Estimates for ideal, clean interfaces

Q: What does ML-predicted r2SCAN+rVV10 give for orthorhombic Sr2Sn(001)/tetragonal MgSiAs2(110)?
A: The work of separation is 1.1 J/m².

Task: estimate the ML-predicted r2SCAN+rVV10 result for Pm-3m NiAl(110) on Immm Nb3B4(001).
Answer: work of separation 3.8 J/m²